ML-r2SCAN+rVV10 gives orthorhombic CaHfMgZrP$_2$ (Pnma) a bulk modulus B$_0$ of 90 GPa.
ML-r2SCAN meta-GGA predicts that the (10-10) facet of hexagonal Ti$_6$CuPd$_2$ (P-62m) has a specific surface energy of 1.90 J m-2.